Rough figures, taken from calculations and perturbed at random

HfZrO4 (Pc), La on Hf's site next to Sr on Hf's site, an ordered alloy by approximate DFT-HSE06 (remark: the host may rearrange around La_Hf–Sr_Hf(+2); the host may rearrange around La_Hf–Sr_Hf(+1)) -> (2+/1+) thermodynamic transition level above the valence band edge 0.42 eV
h-BN, N on the B site next to N on the B site by approximate DFT-HSE06 -> (2+/1+) thermodynamic transition level above the valence band edge 0.57 eV
monoclinic HfO2 (P21/c), Ba on Hf's site next to a vacancy of O by approximate DFT-HSE06 (remark: at or just beyond a band edge in HSE06) -> (3-/4-) thermodynamic transition level above the valence band edge 6.05 eV
sapphire (Al2O3), La incorporated on the Al sublattice next to Zr incorporated on the Al sublattice by approximate DFT-HSE06 -> (0/1-) thermodynamic transition level above the valence band edge 6.6 eV
4H-SiC (P63mc), vanadium (V, which isn't a vacancy) on Si's site next to a vacancy of Si by approximate DFT-HSE06 (remark: vanadium_Si–v_Si(+1) can rearrange into a lower defect; vanadium_Si–v_Si(0) can rearrange into a lower defect; vanadium_Si–v_Si can rearrange into a lower defect) -> (1+/0) thermodynamic transition level above the valence band edge 0.49 eV
monoclinic Ga2O3, C incorporated on the O sublattice next to Zn incorporated on the Ga sublattice by approximate DFT-HSE06 -> (3+/0) thermodynamic transition level above the valence band edge 3.06 eV
zinc-blende Si0.5Ge0.5, Sn incorporated on the Ge sublattice next to H in an interstitial position, compositionally ordered alloy by approximate DFT-HSE06 (remark: Sn_Ge–H_i(+1) can rearrange into a lower defect) -> (1+/1-) thermodynamic transition level above the valence band edge 0.36 eV
2H-WS2, Cl incorporated on the S sublattice next to Re incorporated on the W sublattice by approximate DFT-HSE06 -> (1+/0) thermodynamic transition level above the valence band edge -0.16 eV
c-Si, substitutional B atom next to a substitutional Pt atom by approximate DFT-HSE06 -> (0/1-) thermodynamic transition level above the valence band edge 0.66 eV
zircon-type ZrSiO4, H in an interstitial position next to H in an interstitial position by approximate DFT-HSE06 -> (2+/0) thermodynamic transition level above the valence band edge 3.89 eV
2H-AlN, Ge incorporated on the Al sublattice next to a N vacancy by approximate DFT-HSE06 -> (1+/0) thermodynamic transition level above the valence band edge 3.16 eV
α-quartz SiO2 (P3221), C on Si's site next to interstitial Cu by approximate DFT-HSE06 (remark: C_Si–Cu_i can rearrange into a lower defect) -> (1+/0) thermodynamic transition level above the valence band edge 4.71 eV
wurtzite GaN (P63mc), C incorporated on the N sublattice by approximate DFT-HSE06 -> (1+/0) thermodynamic transition level above the valence band edge 0.62 eV
cubic diamond (C), substitutional O atom next to a substitutional S atom by approximate DFT-HSE06 (remark: O_C–S_C(0) has rearranged away from the named sites; O_C–S_C(-1) has rearranged away from the named sites) -> (0/1-) thermodynamic transition level above the valence band edge 3.69 eV
ZB InP, P on the In site by approximate DFT-HSE06 -> (1+/0) thermodynamic transition level above the valence band edge 0.55 eV
CuAu-I ordered In0.5Ga0.5As, Be incorporated on the Ga sublattice next to Zn incorporated on the Ga sublattice, compositionally ordered alloy by approximate DFT-HSE06 (remark: at or just beyond a band edge in HSE06) -> (0/2-) thermodynamic transition level above the valence band edge -0.24 eV
beta-Si3N4 (P63/m), vacancy of Si next to interstitial O by approximate DFT-HSE06 (remark: v_Si–O_i(-1) can rearrange into a lower defect; v_Si–O_i(-2) can rearrange into a lower defect; v_Si–O_i can rearrange into a lower defect) -> (1-/2-) thermodynamic transition level above the valence band edge 2.45 eV